Machine-learning estimates, not calculations

HfZrO4 (Pc, monoclinic), Ca substitutional on Hf paired with the Zr self-interstitial (Ca_Hf–Zr_i), an ordered alloy | ML-HSE06 | binding energy of the complex for Ca_Hf[2-] + Zr_i[2+] → (Ca_Hf-Zr_i)[0] (energy released on pairing): 1.11 eV
MgO, Li in an interstitial position paired with Mn in an interstitial position (Li_i–Mn_i) | ML-predicted HSE06 | binding energy of the complex for Li_i[+] + Mn_i[-] → (Li_i-Mn_i)[0] (energy released on pairing): 0.79 eV